Machine-learning estimates, not calculations

Within ML-HSE06, Be occupying one Sn site directly beside the Sb_Sn substitutional defect in rutile SnO2 (P42/mnm) is found to have a binding energy (Fermi level at the valence band's top) of -0.1 eV. Substitutional N on the S sublattice paired with a Sc atom occupying a W site in 2H-WS2 (P63/mmc) was studied in ML-HSE06, where its energy released by the reaction N_S(0) + Sc_W(-1) → N_S–Sc_W(-1) equals 0.38 eV. Within ML-predicted HSE06, the Br interstitial with charge +3 in In2O3 (Ia-3) (bixbyite) is found to have a migration barrier of 1.53 eV. Li on Al's site next to N on O's site in α-Al2O3 was studied in surrogate HSE06 (remark: shallow levels aren't counted), where its transition level for +2/+1 relative to the VBM equals 1.56 eV. Ti at a site normally held by Zn and a single Ti atom replacing Zn side by side in ZnTe (F-43m) was studied in ML-predicted HSE06, where its reaction energy gain for Ti_Zn(-1) + Ti_Zn(0) → Ti_Zn–Ti_Zn(-1) equals 0.18 eV. The nearest-neighbour pair of one N atom in place of a host O atom and Zr at a site normally held by O in HfZrO4 (Pc) (an ordered alloy) was studied in ML-HSE06 (remark: shallow levels aren't counted), where its thermodynamic charge transition level (+3/+1) from the valence band equals 3.34 eV. Within ML-HSE06, Ni on Si's site next to interstitial Co in hafnon, HfSiO4 (remark: shallow levels aren't counted) is found to have a ε(-2/-3) − E_V of 6.7 eV. Within ML-HSE06, Ga at a site normally held by Si adjacent to the Li_Si substitutional defect in beta-Si3N4 (P63/m) is found to have a reaction energy gain for Ga_Si(0) + Li_Si(+1) → Ga_Si–Li_Si(+1) of 0.69 eV. Within ML-HSE06, P on the Ge sublattice as a nearest neighbour of one Zn atom in place of a host Ge atom in rutile GeO2 (P42/mnm) is found to have a binding energy, neutral complex from neutral partners of 3.86 eV. Within ML-r2SCAN, Ru migration by the interstitial mechanism in C (Fd-3m) (diamond-cubic, charge +2) is found to have a rate-limiting migration barrier of 3.28 eV. Within ML-estimated HSE06, one Si atom in place of a host Mo atom with a single Ba atom replacing Mo as its nearest neighbour in bulk 2H-MoS2 is found to have a complex binding energy, Ba_Mo(-1) + Si_Mo(-1) → Ba_Mo–Si_Mo(-2) of 1.22 eV. Within surrogate HSE06, a single P atom replacing Si with a single Zn atom replacing Si as its nearest neighbour in zinc-blende SiGe (F-43m) (an ordered alloy) (remark: shallow levels aren't counted) is found to have a ε(0/-1) above the valence band maximum of 0.12 eV.